Approximate values: calculated results with some random noise added.

Applied to Ga for Si in plane 5 (site 2, with 4 Si as neighbours) at a contact of amorphous Ti0.50Si0.50 on Si, sample 1, approximate r2SCAN (VASP, relaxed, k points: 4) gives the electron barrier height shift as 0.89 eV.
For a system consisting of zirconium in copper at 500 K, the approximate DFT (r2SCAN) grain-boundary segregation free energy ΔG_seg is about -1.10 eV.
Property: grain boundary segregation energy per defect; system: the P-segregated Σ5(210) boundary in Ir (interstitial position 1); approximate DFT (r2SCAN) value: about -2.15 eV.
The predicted lowest energy found at a separation of 4.01 Å relative to the nearest-neighbor pair (charge state -1) for the boron–vacancy complex (B_Ge–Vac_Ge) in α-germanium, using approximate DFT (r2SCAN), is about 0.0 eV.
The grain boundary segregation energy per defect for the Rh Σ11(113) grain boundary with O at interstitial site 1, according to approximate HSE06 (VASP, on a learned potential's structure, coarse mesh), is about -0.5 eV.
The approximate hybrid DFT (HSE06) metastable charge-state transition level (2+/3+) referenced to the VBM for the carbon–magnesium complex (C_O–Mg_Hf) in orthorhombic HfO2 (hafnium dioxide) (Pca21) is 1.3 eV.
With exchange and correlation described by approximate hybrid DFT (HSE06), the binding energy of the complex (neutral pair from neutral constituents, positive means attraction) for the fluorine–vacancy complex (F_Te–Vac_Cd) in cubic cadmium(II) telluride is about 1.54 eV.
For the E_seg relative to the bulk for In_Si at the a-Ti0.62(Si,Ge)0.38/Si0.5Ge0.5 contact (sample 3, plane 1, site 1, neighbors: 3 Ti, 2 Ge, 1 Si), the approximate r2SCAN (Ansatz, on VASP's structure, spin orbit: False) value is about -0.91 eV.
When Ga in place of Ge or Si at the interface of Si0.5Ge0.5 on Si(111) (1.95×10¹⁴ per cm²) (remark: the alloy is an ordered stand-in) is treated with approximate DFT (r2SCAN), the energy change on moving the impurity from the main interface site to a substitutional site in the silicon interior is 0.21 eV.
If you need the conduction band offset (GaSe relative to HfNBr) for the GaSe/HfNBr vdW heterojunction, approximate r2SCAN+rVV10 with HSE06 band edges gives about 0.35 eV.
The entry for the lithium–sulfur complex (Li_Al–S_N) in w-aluminium nitride records the approximate DFT (r2SCAN) binding energy of the complex (Li_Al (q = -1) + S_N (q = +1) -> (Li_Al-S_N) (q = 0), positive means attraction) as about 1.44 eV.
Evaluating the ideal work of separation for the Sr-terminated orthorhombic perovskite-type SrZrO3(101)/Ta(110) interface (remark: this method failed a lab check: a work of adhesion's change between two substrates) with approximate r2SCAN+rVV10 gives about 1.54 J/m^2.
Next is the Mo0.75W0.25Se2/HfSe2 vdW heterojunction (remark: this method failed a lab check: barrier for holes), where approximate r2SCAN+rVV10 with HSE06 band edges puts the valence band offset (HfSe2 relative to Mo0.75W0.25Se2) at about -0.1 eV.
